Output of a DFT surrogate for known or invented materials:

ML-r2SCAN run on Ba2MgPtO6 (Fm-3m, cubic) finished: DOS at the Fermi level = 0.305 per eV per atom
ML-r2SCAN run on HfWCr (Imma, orthorhombic) finished: DOS at the Fermi level = 0.442 per eV per atom
ML-r2SCAN run on Zr3Fe2Sn13As3Rh3 (I4/mmm, tetragonal) finished: DOS at the Fermi level = 0.409 per eV per atom
ML-r2SCAN run on NdCo3NiAs3 (C2221, orthorhombic) finished: DOS at the Fermi level = 0.411 per eV per atom
ML-r2SCAN run on ScRuZn4 (F-43m, cubic) finished: DOS at the Fermi level = 0.557 per eV per atom
ML-r2SCAN run on LaCrC2 (P41, tetragonal) finished: DOS at the Fermi level = 0.219 per eV per atom
ML-r2SCAN run on Ca9Hf2Zn3Ga2Ge (P-42m, tetragonal) finished: DOS at the Fermi level = 0.496 per eV per atom
ML-r2SCAN run on NbPt3W2 (Cmmm) finished: DOS at the Fermi level = 0.520 per eV per atom
ML-r2SCAN run on Hf2Ti2SiSnC2 (Cmm2, orthorhombic) finished: DOS at the Fermi level = 0.382 per eV per atom
ML-r2SCAN run on TiTa3N4 (Pm-3m, cubic) finished: DOS at the Fermi level = 0.427 per eV per atom
ML-r2SCAN+rVV10 run on NdTc2O8 (P-3m1, trigonal) finished: DOS at the Fermi level = 0.424 per eV per atom
ML-r2SCAN run on Zr5Nb (Cm) finished: DOS at the Fermi level = 1.14 per eV per atom
ML-r2SCAN run on PuAl5Zn2Ag2 (R-3m, rhombohedral) finished: DOS at the Fermi level = 0.393 per eV per atom
ML-r2SCAN run on Hf2TiW3 (P63/mmc, hexagonal) finished: DOS at the Fermi level = 1.03 per eV per atom
ML-r2SCAN run on ordered Rh2As0.5P0.5 (Cmcm, orthorhombic) finished: DOS at the Fermi level = 0.462 per eV per atom
ML-r2SCAN run on InRuO2 (R-3m, rhombohedral) finished: DOS at the Fermi level = 0.322 per eV per atom